Estimated by a model fitted to DFT

{"formula": "aluminum arsenide (AlAs)", "case": "vacancy–Ba defect pair (V_As–Ba_Al)", "xc": "ML-HSE06 hybrid DFT", "binding energy (positive if they attract) (Fermi level at mid-gap) [eV]": 2.16}
{"formula": "2H-molybdenum disulfide", "sg": "P63/mmc, hexagonal", "case": "H–Ga defect pair (H_i–Ga_Mo)", "xc": "surrogate HSE06 hybrid DFT", "binding energy (positive if they attract) (Fermi level at mid-gap) [eV]": 1.37}
{"formula": "cubic diamond (carbon)", "case": "C–Si defect pair (C_i–Si_C)", "xc": "surrogate HSE06 hybrid DFT", "binding energy (positive if they attract) (between neutral defects) [eV]": 1.21}
{"formula": "silicon (Si)", "case": "Si–Li defect pair (Si_i–Li_i)", "xc": "ML-HSE06 hybrid DFT", "binding energy (positive if they attract) (Li_i(+1) + Si_i(-1) + e⁻ → Li_i–Si_i(-1)) [eV]": 1.42}
{"formula": "cubic boron arsenide", "case": "Na–W defect pair (Na_i–W_B)", "xc": "surrogate HSE06 hybrid DFT", "binding energy (positive if they attract) (between neutral defects) [eV]": 0.68}
{"formula": "zinc oxide (ZnO)", "case": "pair made of the vanadium interstitial and Ni incorporated on the Zn sublattice", "xc": "surrogate HSE06 hybrid DFT", "binding energy (positive if they attract) (Ni_Zn(0) + vanadium_i(+3) → Ni_Zn–vanadium_i(+3)) [eV]": 0.14}
{"formula": "monoclinic zirconia", "sg": "P21/c, monoclinic", "case": "Sr–I defect pair (Sr_Zr–I_O)", "xc": "estimated HSE06 hybrid DFT", "binding energy (positive if they attract) (between neutral defects) [eV]": 4.51}
{"formula": "β-gallium oxide", "case": "W–S defect pair (W_Ga–S_O)", "xc": "estimated HSE06 hybrid DFT", "binding energy (positive if they attract) (Fermi level at mid-gap) [eV]": -0.17}
{"formula": "rhombohedral lanthanum aluminate", "case": "Zr–Y defect pair (Zr_La–Y_La)", "xc": "estimated HSE06 hybrid DFT", "binding energy (positive if they attract) (Y_La(+1) + Zr_La(+1) → Y_La–Zr_La(+2)) [eV]": 0.02}
{"formula": "alpha-alumina", "case": "O–Te defect pair (O_i–Te_O)", "xc": "estimated HSE06 hybrid DFT", "binding energy (positive if they attract) (Te_O(+2) + O_i(0) → Te_O–O_i(+2)) [eV]": 1.91}
{"formula": "low quartz (silica)", "case": "Te–Sn defect pair (Te_O–Sn_Si)", "xc": "estimated HSE06 hybrid DFT", "binding energy (positive if they attract) (Sn_Si(0) + Te_O(+2) + h⁺ → Sn_Si–Te_O(+3)) [eV]": 1.96}
{"formula": "gallium nitride (GaN)", "case": "Mn–S defect pair (Mn_i–S_N)", "xc": "estimated HSE06 hybrid DFT", "binding energy (positive if they attract) (Fermi level at mid-gap) [eV]": -0.69}
{"formula": "alpha-tin monoxide", "case": "pair made of the vanadium interstitial and F incorporated on the O sublattice", "xc": "ML-predicted HSE06 hybrid DFT", "binding energy (positive if they attract) (F_O(+1) + vanadium_i(+2) → F_O–vanadium_i(+3)) [eV]": -0.38}
{"formula": "4H-silicon carbide", "case": "H–Fe defect pair (H_i–Fe_i)", "xc": "ML-HSE06 hybrid DFT", "binding energy (positive if they attract) (Fe_i(0) + H_i(-1) → Fe_i–H_i(-1)) [eV]": 0.48}
{"formula": "gallium arsenide (GaAs)", "case": "Na–Ge defect pair (Na_Ga–Ge_Ga)", "xc": "ML-HSE06 hybrid DFT", "binding energy (positive if they attract) (Fermi level at mid-gap) [eV]": 0.62}
{"formula": "wurtzite AlN", "sg": "P63mc", "case": "As on N's site next to interstitial H", "xc": "ML-estimated HSE06 hybrid DFT", "binding energy (positive if they attract) (As_N(0) + H_i(+1) → As_N–H_i(+1)) [eV]": 0.55}
{"formula": "cubic boron nitride", "case": "Co–F defect pair (Co_i–F_N)", "xc": "ML-HSE06 hybrid DFT", "binding energy (positive if they attract) (F_N(+1) + Co_i(+1) → F_N–Co_i(+2)) [eV]": -0.13}
{"formula": "monoclinic HZO (HfZrO4)", "sg": "Pc, monoclinic", "case": "Fe–Mg defect pair (Fe_i–Mg_Zr), alloy with ordered site occupancy", "xc": "surrogate HSE06 hybrid DFT", "binding energy (positive if they attract) (between neutral defects) [eV]": 5.45}
{"formula": "monoclinic IGZO (InGaZnO4)", "sg": "P2/m, monoclinic", "case": "Hf–Br defect pair (Hf_In–Br_O), alloy with ordered site occupancy", "xc": "ML-estimated HSE06 hybrid DFT", "binding energy (positive if they attract) (Fermi level at the conduction band's bottom) [eV]": -0.34}
{"formula": "zinc-blende SiGe", "sg": "F-43m", "case": "Ga on Si's site next to interstitial N, an ordered alloy", "xc": "ML-estimated HSE06 hybrid DFT", "binding energy (positive if they attract) (Fermi level at mid-gap) [eV]": 0.17}
{"formula": "CuAu-type InGaAs2", "case": "Fe–Cu defect pair (Fe_i–Cu_i), alloy with ordered site occupancy", "xc": "ML-estimated HSE06 hybrid DFT", "binding energy (positive if they attract) (Cu_i(+1) + Fe_i(+1) → Cu_i–Fe_i(+2)) [eV]": -0.1}
{"formula": "monoclinic hafnium oxide", "sg": "P21/c, monoclinic", "case": "Nb–F defect pair (Nb_Hf–F_O)", "xc": "surrogate HSE06 hybrid DFT", "binding energy (positive if they attract) (F_O(+1) + Nb_Hf(+1) → F_O–Nb_Hf(+2)) [eV]": -0.31}
{"formula": "α-quartz germanium dioxide", "case": "Zr–Be defect pair (Zr_Ge–Be_Ge)", "xc": "surrogate HSE06 hybrid DFT", "binding energy (positive if they attract) (Be_Ge(0) + Zr_Ge(0) → Be_Ge–Zr_Ge(0)) [eV]": 0.8}
{"formula": "sinoite (disilicon dinitride oxide)", "case": "pair made of the vanadium interstitial and the H interstitial", "xc": "ML-predicted HSE06 hybrid DFT", "binding energy (positive if they attract) (H_i(-1) + vanadium_i(-1) → H_i–vanadium_i(-2)) [eV]": -0.05}
{"formula": "HfSiO4", "sg": "I41/amd", "case": "Mg on Hf's site next to P on Si's site", "xc": "surrogate HSE06 hybrid DFT", "binding energy (positive if they attract) (Mg_Hf(0) + P_Si(+1) → Mg_Hf–P_Si(+1)) [eV]": 0.35}
{"formula": "indium phosphide (InP)", "case": "pair made of the vanadium interstitial and Fe incorporated on the In sublattice", "xc": "estimated HSE06 hybrid DFT", "binding energy (positive if they attract) (between neutral defects) [eV]": 1.52}
{"formula": "cubic yttrium oxide", "sg": "Ia-3, cubic", "case": "Fe–Cd defect pair (Fe_Y–Cd_Y)", "xc": "ML-estimated HSE06 hybrid DFT", "binding energy (positive if they attract) (Fermi level at mid-gap) [eV]": 0.23}
{"formula": "cubic indium oxide", "case": "Be–Be defect pair (Be_In–Be_In)", "xc": "estimated HSE06 hybrid DFT", "binding energy (positive if they attract) (Be_In(0) + Be_In(+1) → Be_In–Be_In(+1)) [eV]": 1.13}
{"formula": "zircon (ZrSiO4)", "case": "Cr–Se defect pair (Cr_i–Se_O)", "xc": "ML-predicted HSE06 hybrid DFT", "binding energy (positive if they attract) (Fermi level at the valence band's top) [eV]": -1.67}